Neural-network predictions for materials that may not exist (not calculations).

ML-r2SCAN run on rhombohedral AgNO3 (silver(I) nitrate) in No. 167 finished: ε_ionic = 4.43
ML-r2SCAN and r2SCAN+rVV10 run on monoclinic SnCa2GeTe4 in No. 8 finished: ε_ionic = 40.8